Approximate values from a learned model for materials that may not exist (not calculations).

Within ML-r2SCAN+rVV10, W$_{2}$CuYO$_{8}$ (space group P2/c) is found to have a hole mass of 3.19 m_e. Ca$_{8}$Sr$_{8}$As$_{10}$BrCl (space group I$\bar{4}$) was studied in ML-r2SCAN+rVV10, where its hole mass equals 0.96 m_e. Within ML-r2SCAN+rVV10, Pd$_{2}$KO$_{3}$ (space group P$\bar{3}$m1) is found to have a hole mass of 3.09 m_e. LaRuSbO6 (space group P2/m) was studied in ML-r²SCAN, where its hole mass equals 4.9 m_e. Rb2BaThO4 (space group P2/m) was studied in ML-r²SCAN, where its hole mass equals 1.84 m_e. PuCu$_{2}$LaO$_{2}$S$_{2}$ (space group P4mm) was studied in ML-r²SCAN, where its hole mass equals 7.3 m_e. Within ML-r2SCAN+rVV10, C$_{2}$H$_{8}$N$_{4}$O$_{4}$Se$_{2}$ (space group P$\bar{1}$) is found to have a hole mass of 2.95 m_e. FeMn$_{2}$NaO$_{6}$ (space group C2/m) was studied in ML-r2SCAN+U, where its hole mass equals 4.7 m_e. Al$_{15}$Cu$_{3}$TeS$_{23}$ (space group P1) was studied in ML-r2SCAN+rVV10, where its hole mass equals 4.1 m_e. Within ML-HSE06 with spin-orbit coupling where it matters, averaged at 300 K, over all directions, Cu2MgTiO4 (space group P2/c) (carriers: holes) is found to have a mean hole mass in HSE06 of 2.72 mₑ. Hg$_{2}$I$_{3}$Br (space group P6$_{3}$/mcm) was studied in ML-r2SCAN+rVV10, averaged at 300 K, where its mean hole mass equals 1.42 mₑ. SrI$_{2}$·2H$_{2}$O (space group C2/c) was studied in ML-r2SCAN+rVV10, where its hole mass equals 1.32 m_e. Within ML-r²SCAN, BiNa$_{2}$CsF$_{6}$ (space group R3) is found to have a hole mass of 16.4 m_e. BaCo$_{3}$V$_{2}$O$_{10}$H$_{2}$ (space group R$\bar{3}$m) was studied in ML-r2SCAN+U, where its hole mass equals 7.2 m_e. MnCs$_{2}$O$_{2}$ (space group Ibam) was studied in ML-r2SCAN+U, where its hole mass equals 9.1 m_e. Within ML-r2SCAN+U+rVV10, MnHg$_{3}$Br$_{8}$ (space group R$\bar{3}$m) is found to have a hole mass of 2.29 m_e. CuCoBr4 (space group I-4) was studied in ML-r2SCAN+U+rVV10, where its hole mass equals 3.3 m_e. Bi2Si2O7 (space group P21/c) was studied in ML-r²SCAN, where its hole mass equals 1.80 m_e. C$_{9}$H$_{14}$Cl$_{3}$CdN (space group Ama2) was studied in ML-r2SCAN+rVV10, where its hole mass equals 3.9 m_e. Na6Sn2S7 (space group C2/c) was studied in ML-r²SCAN, where its hole mass equals 2.87 m_e. Within ML-r2SCAN+rVV10, BiPb$_{2}$TlO$_{4}$ (space group Cmm2) is found to have a hole mass of 1.50 m_e. Within ML-r2SCAN+rVV10, Mg$_{6}$AsPN$_{2}$ (space group P3m1) is found to have a hole mass of 0.75 m_e. Within ML-r2SCAN+rVV10, Ca$_{4}$P$_{2}$Se (space group I$\bar{4}$2d) is found to have a hole mass of 0.69 m_e. Within ML-r2SCAN, averaged at 300 K, over all directions, Al$_{2}$Dy$_{4}$O$_{9}$ (space group P2$_{1}$/c) is found to have a mean hole mass of 10.2 mₑ.